Surrogate-model predictions

Q: What does estimated HSE06 give for oxygen replacing a nitrogen atom beside substitutional molybdenum on the aluminum sublattice in wurtzite AlN in P63mc (remark: shallow levels aren't counted)?
A: The (+4/+3) level measured from the valence band maximum is 0.21 eV.

Task: estimate the ML-HSE06 result for a complex of one Ni atom in an interstitial position and a single W atom replacing Zr at nearest-neighbour separation in m-ZrO2 (remark: shallow levels aren't counted).
Answer: position of the 0/-1 level above the VBM 4.62 eV

Q: What does surrogate HSE06 give for the N interstitial and P occupying one O site on neighbouring sites in α-quartz SiO2 (remark: shallow levels aren't counted)?
A: The ε(+3/+2) − E_V is 0.36 eV.

Task: estimate the estimated r2SCAN result for interstitial Fe in charge state +3 in SiC (3C).
Answer: kinetic barrier to long-range diffusion 3.05 eV

Q: What does ML-predicted HSE06 give for Mo substituting for Hf as a nearest neighbour of a single W atom replacing Hf in monoclinic HfO2?
A: The neutral binding energy is 0.05 eV.

Q: What does ML-HSE06 give for Sc on Hf's site next to Ti on Si's site in HfSiO4 in I41/amd (remark: shallow levels aren't counted)?
A: The transition level above valence band (-1/-2) is 5.18 eV.

Task: estimate the ML-predicted HSE06 result for Ca on Al's site next to interstitial Be in α-Al2O3 in R-3c (remark: shallow levels aren't counted).
Answer: thermodynamic charge transition level (+2/+1) from the valence band 0.28 eV

Q: What does ML-HSE06 give for the nearest-neighbour configuration of the Na-on-Ca substitution and a single Ta atom replacing Ca in CaF2 in Fm-3m (remark: shallow levels aren't counted)?
A: The position of the -1/-2 level above the VBM is 8.79 eV.

Q: What does ML-estimated HSE06 give for a complex of a S_O substitution and tantalum substituting for titanium in anatase TiO2 in I41/amd (remark: shallow levels aren't counted)?
A: The ε(+8/+7) referenced to the valence band edge is 0.46 eV.

Q: What does ML-estimated HSE06 give for a complex of aluminum substituting for gallium and a manganese interstitial in β-Ga2O3?
A: The defect-pair binding energy for Al_Ga(0) + Mn_i(+2) → Al_Ga–Mn_i(+2) is -0.02 eV.

Q: What does surrogate HSE06 give for the nearest-neighbour pair of substitutional Na on the Si site and one Mn atom in an interstitial position in orthorhombic Si2N2O?
A: The stabilization energy of the pair in Na_Si(-2) + Mn_i(+1) → Na_Si–Mn_i(-1) is 3.22 eV.

Task: estimate the ML-estimated HSE06 result for Sb on Si's site next to interstitial Cr in diamond cubic Si in Fd-3m.
Answer: binding energy (positive if they attract) (Sb_Si(+1) + Cr_i(0) → Sb_Si–Cr_i(+1)) 0.08 eV